ML estimates for known or invented materials (not first-principles results)

The (132) surface of BiCrO4Cl [C2/m] was studied in ML-r²SCAN, where its ionisation energy equals 7.96 eV.